According to ML-r2SCAN+rVV10, CuNa2CsBr4 in Fddd has an effective mass (holes) of 6.0 m₀.
At the ML-r2SCAN+U and HSE06 level, Ti3MgLa4O12 in P-1 shows a low-frequency dielectric constant of 28.1.